ML estimates for known or invented materials (not first-principles results):

Q: What does ML-r²SCAN give for Ga5P3Se3 in Pmm2?
A: The static relative permittivity is 11.1.

Task: estimate the ML-r2SCAN+U, with HSE06's ε∞ result for BaLaCrO4 in I4mm.
Answer: static relative permittivity 22.8

Q: What does ML-r²SCAN give for Tl2Zn(H2P2Se7)2·2H2O in P-1?
A: The static relative permittivity is 9.9.

Q: What does ML-PBE0 give for C2N8O7Si6Sr3 in P1?
A: The static relative permittivity is 8.9.

Task: estimate the ML-r²SCAN result for Gd2O12W3 in Ia-3d.
Answer: static relative permittivity 6.6

Task: estimate the ML-r²SCAN result for HgO32Sn15Ti8 in Cm.
Answer: static relative permittivity 40.2

Task: estimate the ML-r2SCAN and r2SCAN+rVV10 result for HNZr in C2.
Answer: static relative permittivity 20.6

Task: estimate the ML-r2SCAN+U and HSE06 result for Ca2MnY2O7 in P-421m.
Answer: static relative permittivity 20.0

Q: What does ML-r²SCAN give for Al2O5Te in P-1?
A: The static relative permittivity is 9.9.

Task: estimate the ML-r2SCANh result for Lu2O4Zn in Cmmm.
Answer: static relative permittivity 15.3

Task: estimate the ML-PBE0 result for LuNpO6Ra2 in P-3m1.
Answer: static relative permittivity 22.3

Task: estimate the ML-r2SCAN+U and HSE06 result for AlCaMnO4 in Pnma.
Answer: static relative permittivity 11.2

Task: estimate the ML-r2SCAN and r2SCAN+rVV10 result for Cd2In2S5 in R3m.
Answer: static relative permittivity 12.8

Task: estimate the ML-HSE result for Li7O6Sb in R3.
Answer: static relative permittivity 9.9

Task: estimate the ML-r²SCAN result for BaMoO4 in Pm.
Answer: static relative permittivity 11.4

Q: What does ML-r2SCAN+U and HSE06 give for CaF10MnPb2Rh in P21?
A: The static relative permittivity is 14.3.

Q: What does ML-GGA-PBEsol give for AlBeGaO6Sn in Cm?
A: The static relative permittivity is 11.0.

Q: What does ML-r²SCAN give for Ba4O10Sn3 in I4/mmm?
A: The static relative permittivity is 17.8.

Task: estimate the ML-r2SCAN and r2SCAN+rVV10 result for YAgSiS4 in P21/m.
Answer: static relative permittivity 11.8

Task: estimate the ML-HSE result for AlMo3O22Pb2Sb7 in P-4b2.
Answer: static relative permittivity 22.5

Task: estimate the ML-r2SCAN and r2SCAN+rVV10 result for As4Pd2S8Tl in P-1.
Answer: static relative permittivity 13.8

Q: What does ML-r²SCAN give for Cs2MgO2 in P21/c?
A: The static relative permittivity is 11.0.

Q: What does ML-r²SCAN give for Al2Fe in I4/mmm?
A: The static relative permittivity is 44.0.

Q: What does ML-PBE0 give for Ca3O12SrTi4 in P3?
A: The static relative permittivity is 95.